Se$_{0.43}$Sb$_{0.39}$Si$_{0.18}$ glass; ML-r2SCAN+D3 (remark: a learned potential made the glass); estimated band gap excluding tail states 1.37 eV
Ag2 Ba1 S2 Si1 Te2 (Fmm2, no. 42), Ba vacancy defect ($\mathrm{Vac_{Ba}}$); ML-HSE06 hybrid DFT (remark: further charges may be stable); transition level ε(−1/0) measured from the VBM 0.02 eV
B2 Os2 Tb1 Zr2 (Fd$\bar{3}$m, no. 227); ML-r2SCAN meta-GGA; electron-phonon resistivity at 300 K 116 μΩ cm
amorphous Ta88Se12 oxide; ML-r2SCAN+rVV10 (remark: a learned potential made the glass); elastic modulus 86 GPa
B8 H8 N2 O4 (C2/c, no. 15); ML-r2SCAN+rVV10; m$_{h}$* 4.2 mₑ
Ti8CuGeTe4S3 (R-3m); ML-r2SCAN+rVV10; shear elastic modulus 56 GPa
C1 Ge1 Si1 Y4 (021) (Cmcm, no. 63); ML-r2SCAN meta-GGA; workfunction 2.60 eV
RbErO$_{2}$ (0001) (R$\bar{3}$m) on top of GdNbO$_{4}$ (110) (C2/c); ML-r2SCAN+rVV10 (remark: this method failed a lab check); work per unit area to separate the interface into two free surfaces 0.65 J/m2
Pd4 Si10 Y5 (P4/mbm, no. 127); ML-r2SCAN, from the Fermi surface; mean plasma frequency 2.89 eV
Cu1 S2 Sc1 (10$\bar{1}$0) (P6$_{3}$/mmc, no. 194); ML-r2SCAN+rVV10; ionization energy 5.50 eV
1L SnSe on a graphite electrode; ML-r2SCAN+rVV10; unrelaxed interfacial cleavage energy 0.35 J/m2
Bi2 Cd1 O4 (P$\bar{1}$, no. 2); ML-r2SCAN+U and HSE06; ε$_{∞}$ 4.89
TiN(001) on CoSi(001) (FeSi structure); ML-r2SCAN+rVV10 (remark: this method failed a lab check); reversible work per unit area to separate the interface into two free surfaces 2.02 J/m2
Al$_{0.55}$P$_{0.22}$Ba$_{0.23}$O$_{1.61}$ glass; ML-r2SCAN meta-GGA (remark: a learned potential made the glass); static relative permittivity 8.3
As1 Ba1 Rb1 (Pba2, no. 32); ML-r2SCAN meta-GGA; estimated band gap 1.01 eV
Mg4 Se3 Sr3 Te7 (P1, no. 1); ML-r2SCAN+rVV10; m$_{h}$* 0.81 mₑ
La3 O3 Sb1 (C2/m, no. 12), Zr atom occupying a La lattice site ($\mathrm{Zr_{La}}$); ML-HSE06 hybrid DFT (remark: further charges may be stable); transition level ε(0/+1) measured from the VBM 0.61 eV
Ca (Im-3m), dilute Ti solute; ML-r2SCAN meta-GGA; heat of solution with respect to the pure elemental solute 1.17 eV
Sn$_{0.72}$In$_{0.21}$Al$_{0.07}$O$_{1.86}$ glass; ML-r2SCAN+rVV10 (remark: a learned potential made the glass); elastic modulus 127 GPa
MnCo3B4 (Pm), Co and Mn on each other's sites, charge: 0; ML-r2SCAN meta-GGA; swap energy ΔE$_{swap}$ for two nearby atoms 0.06 eV
O4 Ti1 Tl4 (I$\bar{4}$, no. 82); ML-r2SCAN+rVV10; E$_{f}$ -1.59 eV/atom
Si$_{0.73}$Al$_{0.15}$Bi$_{0.12}$O$_{1.86}$ glass; ML-r2SCAN meta-GGA (remark: a learned potential made the glass); static relative permittivity 5.40
Al1 K1 La2 Se5 (I4/mcm, no. 140); ML-r2SCAN meta-GGA; shear elastic modulus 25.5 GPa
LaFeO2S (P21/m); ML-HSE06 hybrid DFT; estimated band gap 2.67 eV
amorphous La93Al7 oxide; ML-r2SCAN with HSE06's shift (remark: a learned potential made the glass; this method failed a lab check); estimated Tauc bandgap E$_{g}$ 4.95 eV
Au1 Ba4 Pd3 (P4/mmm, no. 123); ML-r2SCAN meta-GGA; E$_{f}$ -0.58 eV/atom
aluminum orthoborate (C2/c, no. 15); ML-r2SCAN+U; incompressibility 247 GPa
Fm-3m AgBr(110)/Fm-3m Tl2PtCl6(100) heterointerface; ML-r2SCAN+rVV10 with HSE06 band edges; VBO (AgBr relative to Tl$_{2}$PtCl$_{6}$) 1.16 eV
samarium borate (P2$_{1}$/m, no. 11); ML-r2SCAN meta-GGA; E$_{f}$ -3.31 eV/atom
Sc$_{2}$Sb/AlGaN$_{2}$ (000$\bar{1}$) Schottky contact; ML-r2SCAN meta-GGA; interfacial energy per unit area (γ$_{int}$) -0.71 J/m2
Ag1 F6 Mo1 Sc1 (P312, no. 149); ML-r2SCAN+U (remark: without LO-TO splitting); highest phonon wavenumber at q = 0 (without LO–TO splitting) 525 1/cm
Ge1 K3 Se3 (C2/c, no. 15), neutral Se vacancy defect ($\mathrm{Vac_{Se}}$), Se-rich; ML-r2SCAN+rVV10; defect formation energy 2.03 eV